Machine-learning estimates, not calculations

ML-estimated hybrid DFT (HSE06) gives B on Hf's site next to Nb on Hf's site in HfO2 in Pca21 a binding energy (positive if they attract) (B_Hf(+1) + Nb_Hf(+1) → B_Hf–Nb_Hf(+2)) of 0.38 eV.
estimated hybrid DFT (HSE06) gives P on Zr's site next to interstitial N in monoclinic ZrO2 in P21/c a binding energy (positive if they attract) (P_Zr(-1) + N_i(-2) → P_Zr–N_i(-3)) of 0.72 eV.
estimated hybrid DFT (HSE06) gives a C-on-Si antisite defect paired with In incorporated on the C sublattice in 4H-SiC a binding energy (positive if they attract) (between neutral defects) of 2.14 eV.
ML-hybrid DFT (HSE06) gives Hf incorporated on the Al sublattice paired with Sn incorporated on the Al sublattice in AlN a binding energy (positive if they attract) (Hf_Al(0) + Sn_Al(-1) → Hf_Al–Sn_Al(-1)) of 1.21 eV.
ML-hybrid DFT (HSE06) predicts that Li incorporated on the Ga sublattice paired with P incorporated on the Ga sublattice in beta-Ga₂O₃ has a binding energy (positive if they attract) (Fermi level at the host's own trapped hole's level) of 0.01 eV.
estimated hybrid DFT (HSE06) gives a Ga self-interstitial paired with the H interstitial in GaN a binding energy (positive if they attract) (Ga_i(+1) + H_i(+1) → Ga_i–H_i(+2)) of 1.2 eV.
ML-predicted hybrid DFT (HSE06) predicts that Ca on B's site next to P on N's site in h-BN in P63/mmc has a binding energy (positive if they attract) (Ca_B(+1) + P_N(+2) → Ca_B–P_N(+3)) of 3.72 eV.
ML-hybrid DFT (HSE06) gives the Na interstitial paired with a Si self-interstitial in Si a binding energy (positive if they attract) (Na_i(+1) + Si_i(0) → Na_i–Si_i(+1)) of 0.56 eV.